Please note that all values here are machine-learned estimates of the indicated method's results, not actual calculations or measurements. Some random noise has been added.

Checked the ML-estimated r2SCAN work of separation (relaxed separated slabs minus the joined interface, per unit area, with the impurity on its preferred side) for O-terminated PtCoO2 (0001) (delafossite type) covered first with 9.0 atoms of Zr per square nanometre and then with Tl (0001) (remark: not checked against measurements) and got 0.3 J m⁻².
Our ML-estimated r2SCAN+rVV10 estimate of the relaxed separation work for CuAu (101) on Cu2O (111) (cuprite type) with a sheet density of 1.1e15 F atoms per cm² between them (remark: this method failed a lab check: a work of adhesion's change between two substrates) is 1.55 J m⁻².
Estimated relaxed work of separation (impurity left on the energetically preferred surface) for Be (0001) deposited over 6.9e14 atoms/cm² of Mg on MgF2 (101) (rutile type) (remark: not checked against measurements) (ML-estimated r2SCAN): about 0.7 J m⁻².
Within the ML-estimated r2SCAN approximation, the interfacial work of separation for Ir (001) deposited over 6.2 B atoms per square nanometre on TiN (001) (rock salt type) (remark: not checked against measurements) takes the value 1.8 J m⁻².
The ML-estimated r2SCAN+rVV10 functional places the relaxed separation work (lower of the values for leaving the impurity on the film or on the substrate) for Cu (001) deposited over 5.0e14 P atoms per square centimetre on Al-terminated V2AlC (0001) (211 MAX type) (remark: this method has passed no lab check, and failed one on pairs that react) at 1.9 J m⁻².
Evaluating the relaxed work of separation for LaAlO3 (10-14) (rhombohedral perovskite type) covered first with N at a coverage of 0.55 ML and then with Rh (111) (remark: this method failed a lab check: a work of adhesion's change between two substrates) with ML-estimated r2SCAN+rVV10 gives 0.8 J m⁻².
Method: ML-estimated r2SCAN+rVV10; property: relaxed work of separation (cost per unit area of detaching the film, with the impurity on the more favourable face); structure: an overlayer of Nb (110) on SrO-terminated SrTiO3 (001) (cubic perovskite type) with B at 10.5 atoms per nm² at the buried interface (remark: this method failed a lab check: a work of adhesion's change between two substrates); value: 1.63 J m⁻².
The ML-estimated r2SCAN prediction for the relaxed film-substrate work of separation of the Ba (110)/MgSiN2 (100) (β-NaFeO2 type) interface after the addition of 8.3 H atoms per square nanometre (remark: not checked against measurements) is 1.26 J m⁻².
Density functional theory with ML-estimated r2SCAN puts the interfacial work of separation (both surfaces relaxed, impurity retained by the one that binds it more strongly) for an overlayer of Zr (0001) on Sc2O3 (110) (bixbyite type) with Ti at a coverage of 1.07 ML at the buried interface (remark: not checked against measurements) at about 2.34 J m⁻².
The ML-estimated r2SCAN functional places the relaxed separation work for a film of Tl (0001) on NbB (111) (CrB type) with 6.1 atoms of O per square nanometre at the interface (remark: not checked against measurements) at 0.67 J m⁻².
With the ML-estimated r2SCAN functional, the relaxed separation work (lower of the values for leaving the impurity on the film or on the substrate) for Zn (0001)/Ti-terminated Ti2AlC (0001) (211 MAX type) with 1.1e15 C atoms per square centimetre between film and substrate (remark: not checked against measurements) works out to 2.18 J m⁻².
In the case of the Pt (111)/Al2SiO5 (001) (andalusite type) stack with N at an areal density of 3.3 nm^-2 between the layers (remark: this method failed a lab check: a work of adhesion's change between two substrates), the relaxed work of separation (impurity left on the energetically preferred surface) from ML-estimated r2SCAN+rVV10 is about 0.7 J m⁻².
With exchange and correlation described by ML-estimated r2SCAN+rVV10, the work of adhesion (energy per area to part the interface into relaxed surfaces, leaving the impurity where the energy is lower) for Pt (001)/O-terminated PdCoO2 (0001) (delafossite type) with 6.1 atoms of O per square nanometre between film and substrate (remark: this method has passed no lab check, and failed one on pairs that react) is 0.9 J m⁻².
Checked the ML-estimated r2SCAN relaxed work of separation for the Sc (0001)-on-MgAl2O4 (001) (spinel type) interface carrying 6.1 atoms of H per square nanometre (remark: not checked against measurements) and got 0.61 J m⁻².
For an overlayer of Hf (0001) on Mo-terminated Mo3Si (110) (A15 type) with 5.0 atoms of H per square nanometre at the buried interface (remark: this method has passed no lab check, and failed one on pairs that react), the relaxed separation work at the ML-estimated r2SCAN+rVV10 level of theory is 4.02 J m⁻².
